Crystal, Symmetry, System, Functional, Remark, Result
La4CaON4, "I4/m, No. 87", -, ML-r2SCAN, -, electron band mass 0.39 m_e
BiSbO3, "R3m, No. 160", N_O defect, ML-r2SCAN+rVV10 with HSE06 band edges, further charges may be stable, E(-/0) - E_VBM 0.90 eV
ErGa3 in contact with AlGaN2 (0001), -, -, ML-r2SCAN, -, interfacial energy γ 0.83 J/m²
GaN covered by La0.5Y0.5O1.29N0.14, -, -, ML-r2SCAN with hybrid band edges, a learned potential made the glass; this method failed a lab check, electron barrier from GaN into La0.5Y0.5O1.29N0.14 1.25 eV
SrCa2, P-3m1, -, ML-r2SCAN, -, plasma frequency ωp 3.11 eV
BaLa, "R-3m, No. 166", -, ML-r2SCAN, -, predicted band gap Eg 0.00 eV
4H-SiC covered by Y0.8Ta0.2O1.7, -, -, ML-r2SCAN with hybrid band edges, a learned potential made the glass; this method failed a lab check, electron barrier from 4H-SiC into Y0.8Ta0.2O1.7 0.15 eV
V3Sr/ZrO2 stack, -, -, ML-r2SCAN, a learned potential made the glass, work of separation with slabs frozen at the interface geometry 2.90 J/m²
Ga3CuP2S2, "Pm, No. 6", -, ML-PBEsol, -, shear modulus G 43.2 GPa
ZnAl2GeN4, I-42m, interstitial Cu, "an ML model of the study of a defect (r2SCAN, against HSE06's band edges)", further charges may be stable, E_f(defect) at EF = (EV + EC)/2 for the most favorable chemical potentials 4.38 eV
GaInPb2Te5, "Cmc21, No. 36", -, ML-r2SCAN+rVV10, -, mh 0.56 m_e
Ta3Ni12As12P4W, P-6, -, ML-r2SCAN+rVV10, -, plasma frequency ωp 2.25 eV